# A fitted model's guesses (not calculations)

Formula	Space group	Method	Electrical resistivity at 300 K [micro-ohm cm]
Ta4Mn	I4/m	ML-PBEsol + spin-orbit coupling	19.0
GdRh2Si2	I4/mmm	ML-PBEsol	20.5
monoclinic Sn5Pb6Au8	C2/m, monoclinic	ML-PBEsol + spin-orbit coupling	46.2
orthorhombic NbNi	Pmma, orthorhombic	ML-r2SCAN	24.0
tetragonal TiPt5Al	P4/mmm, tetragonal	ML-r2SCAN	16.1
orthorhombic Zr3FeGeIrC2	Immm, orthorhombic	ML-r2SCAN	56
tetragonal ScPd4	I4/m, tetragonal	ML-PBEsol + spin-orbit coupling	15.2
trigonal HfAg6Zr	P31m, trigonal	ML-r2SCAN	32.4
rhombohedral La3Pt4	R-3, rhombohedral	ML-r2SCAN	74
trigonal CaZn2Al2Ge2	P-3m1, trigonal	ML-PBEsol	21.4
cubic PtHfTe	P213, cubic	ML-r2SCAN	57
monoclinic Ca3Pd2P4	C2/m, monoclinic	ML-r2SCAN	47
monoclinic Sc27Os9C34	Cm, monoclinic	ML-r2SCAN	107
tetragonal IrZnGa4	I4/mcm, tetragonal	ML-r2SCAN	58
monoclinic TaAl9Cr6B2W	Cm, monoclinic	ML-PBEsol	98
tetragonal Nd2Co5Ge5	I4/mmm, tetragonal	ML-PBEsol	26.2